Rough figures, taken from calculations and perturbed at random.

For S solute in Rh at 850 K, the strongest segregation energy at the approximate r2SCAN level of theory is -1.93 eV.
For W solute in Au at 650 K, approximate r2SCAN gives the strongest segregation energy as -0.64 eV.
The strongest segregation energy that approximate r2SCAN assigns to Ga in Au at 650 K is -0.6 eV.
With the approximate r2SCAN functional, the strongest segregation energy for N solute in Pd at 800 K works out to -0.75 eV.
System: Zn solute in Pt at 650 K; functional: approximate r2SCAN; strongest segregation energy: -0.25 eV.
Estimated strongest segregation energy for La solute in Cu at 900 K (approximate r2SCAN): -2.39 eV.
For Ni in Rh at 450 K, approximate r2SCAN gives the strongest segregation energy as -0.1 eV.
For Co in Al at 850 K, we find the approximate r2SCAN strongest segregation energy to be about -0.84 eV.
Density functional theory with approximate r2SCAN puts the strongest segregation energy for H solute in Mo at 600 K at about -1.02 eV.
For the strongest segregation energy for Be solute in Au at 800 K, the approximate r2SCAN value is about -0.61 eV.
Next is S solute in Rh at 850 K, where approximate r2SCAN puts the strongest segregation energy at about -2.06 eV.
For Se solute in Rh at 900 K, we find the approximate r2SCAN strongest segregation energy to be -1.4 eV.
[approximate r2SCAN] The strongest segregation energy for Rh in Ni at 850 K is -0.6 eV.
In approximate r2SCAN, the strongest segregation energy associated with Se solute in Rh at 900 K is -1.9 eV.
In approximate r2SCAN, the strongest segregation energy associated with Se solute in Ti at 900 K is -0.71 eV.
What does approximate r2SCAN give for the strongest segregation energy of W in Cu at 400 K? about -0.56 eV.
In the approximate r2SCAN description of Pd solute in Ni at 550 K, the strongest segregation energy is -0.8 eV.
Turning to Nb solute in Rh at 650 K, the approximate r2SCAN strongest segregation energy amounts to about -0.40 eV.
